Predictions of a model fitted to DFT for known or invented materials (not first-principles results)

| formula | method | unrelaxed work of separation [J/m²] |
|---|---|---|
| 1L BiOCl contacted by PdBi2 | ML-r2SCAN+rVV10 | 0.27 |
| 1L arsenene contacted by Bi(01-12) | ML-r2SCAN+rVV10 | 0.34 |
| monolayer SnO on HfTe2 | ML-r2SCAN+rVV10 | 0.20 |
| 1L InSe contacted by HfSiS | ML-r2SCAN+rVV10 | 0.30 |
| monolayer MoSi2N4 on PdTe2 | ML-r2SCAN+rVV10 | 0.27 |
| monolayer PdSe2 on graphite | ML-r2SCAN+rVV10 | 0.33 |
| monolayer GaSe on PtTe | ML-r2SCAN+rVV10 | 0.28 |
| 1L SnO contacted by Ni(111) | ML-r2SCAN+rVV10 | 1.76 |
| 1L WSe2 contacted by 1T-TaS2 | ML-r2SCAN+rVV10 | 0.33 |
| 1L MoSi2N4 contacted by NbS2 | ML-r2SCAN+rVV10 | 0.32 |
| monolayer arsenene on Hf(0001) | ML-r2SCAN+rVV10 | 3.54 |
| monolayer SnO on PtTe2 | ML-r2SCAN+rVV10 | 0.22 |
| 1L WSSe (S side down) contacted by Ru(11-20) | ML-r2SCAN+rVV10 | 1.80 |
| monolayer InSe on NiSi2(111) | ML-r2SCAN+rVV10 | 0.30 |
| monolayer GaTe on AuAl2(111) | ML-r2SCAN+rVV10 | 0.44 |
| 1L WSSe (Se side down) contacted by Tl(10-10) | ML-r2SCAN+rVV10 | 0.37 |
| 1L MoSSe (Se side down) contacted by As(0001) | ML-r2SCAN+rVV10 | 0.26 |
| 1L phosphorene contacted by RhTe2 | ML-r2SCAN+rVV10 | 0.34 |
| 1L α-In2Se3 (tetrahedral In down) contacted by Au(111) | ML-r2SCAN+rVV10 | 0.51 |
| 1L PtTe2 contacted by NbC(100) | ML-r2SCAN+rVV10 | 0.88 |
| 1L GaSe contacted by Pd(100) | ML-r2SCAN+rVV10 | 1.25 |
| monolayer BiOCl on VTe2 | ML-r2SCAN+rVV10 | 0.22 |
| 1L GeSe contacted by As(0001) | ML-r2SCAN+rVV10 | 0.36 |
| 1L BiOI contacted by 1T-TaSe2 | ML-r2SCAN+rVV10 | 0.24 |